Task: estimate the ML-DFT-HSE06 result for zinc on the aluminum site in monoclinic Al₂CaBa₂P₄ in C2/m (remark: further charges may be stable).
Answer: charge-state transition level (0/−) referenced to the VBM 0.08 eV

Task: estimate the ML-DFT-r2SCAN result for Na3Ba2SbO6 in C2/m.
Answer: rigidity modulus 34.4 GPa

Task: estimate the ML-r²SCAN+rVV10 result for rhombohedral SbCl₃ in R3̄.
Answer: mh* 3.08 m_0

Q: What does ML-DFT-r2SCAN give for hexagonal TiCaO₃ in P6₃/mmc?
A: The mh* is 1.51 m_0.

Task: estimate the ML model of a dielectric-dependent hybrid with spin–orbit coupling result for the SrZrO₃/KₓNa₁₋ₓSbO₃ (x = 0.5) heterojunction, pseudomorphic on SrTiO₃(001) (remark: this method failed a lab check).
Answer: conduction-band offset (K₀.₅Na₀.₅SbO₃ minus SrZrO₃) -3.82 eV

Q: What does ML-DFT-r2SCAN give for monoclinic HfP₂O₇ in P2₁/c (for T = 300 K)?
A: The κ_lat without phonon-isotope scattering is 1.55 W/(m K).

Task: estimate the ML model of the study of a defect (r²SCAN, against HSE06's band edges) result for nitrogen on the selenium site in tetragonal HgCuAgSiSe₄ in I4̄ (remark: further charges may be stable).
Answer: E_f(defect) at EF = (EV + EC)/2 for the most favorable chemical potentials 3.19 eV

Task: estimate the ML-r²SCAN with HSE06 band edges result for LaRh2 on Si(111), with segregated Te (remark: this method failed a lab check).
Answer: n-type SBH 0.47 eV

Task: estimate the ML-DFT-r2SCAN result for monoclinic Ga₂Al₃BP₆ in Cc.
Answer: CBM effective mass 0.43 m_0

Q: What does ML-DFT-r2SCAN give for hexagonal Ag₅Ni₆S in P6̄m2?
A: The ΔHf is 0.07 eV atom⁻¹.

Task: estimate the ML model of a learned potential result for melt-quenched amorphous Si₀.₆₃Ta₀.₂₈Ti₀.₀₉O₁.₆₄N₀.₃₄.
Answer: ρ 3.89 g/cm^3

Task: estimate the ML-DFT-r2SCAN result for the (001) surface of V4Fe5Cr in P4/mmm.
Answer: F adsorption energy (r2SCAN) -1.93 eV

Q: What does ML-r²SCAN+rVV10 give for amorphous Zr52Y31Mg10Nb7 oxide (remark: a learned potential made the glass)?
A: The Young's modulus of elasticity is 128 GPa.

Q: What does ML-r²SCAN with HSE06's shift give for amorphous Si79B21 oxynitride with 16% N (remark: a learned potential made the glass; this method failed a lab check)?
A: The estimated Tauc optical gap is 6.00 eV.

Q: What does ML-DFT-r2SCAN give for tetragonal Ru₆Ba₂Y₅ in I4/mmm?
A: The estimated E_gap is 0.00 eV.

Q: What does ML-DFT-r2SCAN give for the (0 0 1) face of tetragonal PtYCaAs₂ in I4/mmm?
A: The H adsorption energy (r2SCAN) is 0.23 eV.

Task: estimate the ML-r²SCAN+rVV10 result for the (101̄2) face of trigonal ScYCa₄N₄ in P3̄m1.
Answer: γ_surf 0.87 J m-2

Task: estimate the ML-DFT-r2SCAN result for monoclinic UTbTe₂H₂S₂ in P2₁/m.
Answer: mh* 2.07 m_0

Q: What does ML-r²SCAN+rVV10 give for tetragonal Al₃HfNaP₂S₁₁ in I4̄2d?
A: The CBM effective mass is 3.6 m_0.

Q: What does ML-r²SCAN+rVV10 with HSE06 band edges give for rhombohedral LaAlO₃ (011̄2) with a CaF₂ (111) overlayer?
A: The valence-band offset (CaF₂ minus LaAlO₃) is -3.98 eV.

Q: What does ML-DFT-r2SCAN give for tetragonal SnAu₃Ca in P4/nmm?
A: The plasma frequency ωp is 4.83 eV.

Q: What does ML-DFT-r2SCAN give for amorphous SiO2/HfO2 with an oxide layer of 75% Ba and 25% U (remark: a learned potential made the glass; this method failed a lab check; the HfO2 is largely crystalline)?
A: The threshold-voltage change (ΔVTH) is -0.906 V.

Q: What does ML-r²SCAN+rVV10 give for the Ni (111)/1L-BiOI junction?
A: The unrelaxed W_sep is 0.68 J m-2.

Q: What does ML-DFT-r2SCAN give for an amorphous SiO₂–HfO₂ dielectric stack incorporating a layer of Ge–Nb–O with cation fractions of 50% Ge and 50% Nb (remark: a learned potential made the glass; this method failed a lab check; the HfO2 is largely crystalline)?
A: The threshold-voltage change (ΔVTH) is -0.155 V.